These calculated values have been blurred a little, so none is exact

## wurtzite ZnO (space group P63mc), S at a site normally held by O next to one Li atom in place of a host Zn atom
approximate HSE06 results
remark: Li_Zn–S_O(+3) has rearranged away from the named sites; Li_Zn–S_O(+3) may not be converged; a level of Li_Zn(0) may be missing; Li_Zn probably holds its hole too weakly here; the host may rearrange around S_O(+2)
binding energy associated with Li_Zn(0) + S_O(+2) + h⁺ → Li_Zn–S_O(+3): 2.92 eV

## diamond cubic Si (space group Fd-3m), substitutional B on the Si site paired with an extra Cr atom between lattice sites at nearest-neighbour distance
approximate HSE06 results
energy gain upon B_Si(-1) + Cr_i(+1) + h⁺ → B_Si–Cr_i(+1): 0.9 eV

## β-Ga2O3, complex of Si replacing a Ga atom and the O vacancy
approximate HSE06 results
remark: Si_Ga–v_O(+3) has rearranged away from the named sites
binding energy for Si_Ga(+1) + v_O(+2) → Si_Ga–v_O(+3): -0.54 eV

## zinc-blende GaAs, nearest-neighbor pair of a vacant As site and Mg at a Ga site
approximate HSE06 results
remark: v_As can rearrange into a lower defect
energy released by the reaction Mg_Ga(-1) + v_As(+3) → Mg_Ga–v_As(+2): 1.31 eV

## HfZrO4 (space group Pc), H interstitial adjacent to one Y atom in place of a host Hf atom, an ordered alloy
approximate HSE06 results
defect-pair binding energy for Y_Hf(-1) + H_i(+1) → Y_Hf–H_i(0): 0.31 eV

## Si2N2O (space group Cmc21), C at a N site next to substitutional P on the Si sublattice
approximate HSE06 results
energy lowering upon pairing, C_N(0) + P_Si(+1) → C_N–P_Si(+1): 0.11 eV

## HfO2, diffusing Cr interstitials carrying total charge 0, polar orthorhombic, unpaired electrons: 2
approximate r2SCAN results
remark: If the spin changes on the way, to 4 unpaired electrons, the barrier in r2SCAN could be as low as 1.75 eV; If the spin changes on the way, to 4 unpaired electrons, the barrier in HSE06 could be as low as 1.60 eV
migration barrier (along [0 0 1]): 2.37 eV

## hcp Ru, Cr_Ru + V_Ru complex
approximate r2SCAN results
migration energy (in all three dimensions): 2.26 eV

## zinc-blende InP, nearest-neighbor pair of a phosphorus vacancy and a Se_P substitution
approximate HSE06 results
remark: the host may rearrange around Se_P–v_P(0)
energy gain upon Se_P(+1) + v_P(-1) → Se_P–v_P(0): 0.43 eV

## alpha-Al2O3 (space group R-3c), C on O's site next to Hf on Al's site
approximate HSE06 results
remark: C_O–Hf_Al(+4) may not be converged; the host may rearrange around C_O–Hf_Al(+4)
transition level above valence band (+4/+3): 1.86 eV

## wurtzite GaN (space group P63mc), Sc in place of one Ga atom beside Mg in place of one Ga atom
approximate HSE06 results
reaction energy gain for Mg_Ga(-1) + Sc_Ga(0) → Mg_Ga–Sc_Ga(-1): 0.08 eV

## C-type Sc2O3, oxygen vacancy beside substitutional nitrogen on the oxygen sublattice
approximate HSE06 results
binding energy associated with N_O(+2) + v_O(+2) → N_O–v_O(+4): -0.64 eV